ML-r2SCAN+rVV10 gives monoclinic Ba3 Ca6 S9 Te2 (C2) an energy of cohesion of 4.7 eV atom⁻¹. ML-r2SCAN+rVV10 gives orthorhombic Sb4 Sc1 Y1 (Cmmm) an energy of cohesion of 4.1 eV atom⁻¹. ML-r²SCAN gives rhombohedral Pd1 Sr2 (R-3m) an energy of cohesion of 3.0 eV atom⁻¹. ML-r²SCAN gives monoclinic Ga1 Ge5 Mo3 (C2) an energy of cohesion of 4.5 eV atom⁻¹. ML-r²SCAN gives rhombohedral As3 O16 Sb1 Sr6 (R3m) an energy of cohesion of 5.0 eV atom⁻¹. ML-r²SCAN predicts that Ni2PdY (P4/mmm) has an energy of cohesion of 4.8 eV atom⁻¹. ML-r²SCAN predicts that hexagonal Ca1 La1 Ni6 Pd2 Pt2 (P6/mmm) has an energy of cohesion of 4.8 eV atom⁻¹. ML-r²SCAN gives AuAlSe2 (P3m1) an energy of cohesion of 3.6 eV atom⁻¹. ML-r2SCAN+rVV10 gives monoclinic Bi2 Cu2 Se1 Te3 (C2) an energy of cohesion of 3.1 eV atom⁻¹. ML-r²SCAN gives tetragonal Ga3 Ir4 La2 Sn1 (P-4m2) an energy of cohesion of 5.6 eV atom⁻¹. ML-r2SCAN+rVV10 gives K2TaNbO4 (Pmma) an energy of cohesion of 6.0 eV atom⁻¹. ML-r2SCAN+rVV10 gives orthorhombic Al4 Ba1 S7 (Pmn21) an energy of cohesion of 4.7 eV atom⁻¹.